Formula  Symmetry  Method  Result
Zn2Ru2O7  Fd-3m  ML-DFT (r2SCAN)  bulk modulus of elasticity 196 GPa
Zn8Ni8SnPd7Au8  Cm  ML-DFT (r2SCAN)  interband ε2 at 5 eV 6.30